# Machine-learning estimates for possibly hypothetical materials

LiMo6P4 [Fmmm] | ML-r2SCAN | bulk modulus 190 GPa
VIr2 [Immm, no. 71] | ML-r2SCAN | bulk modulus 319 GPa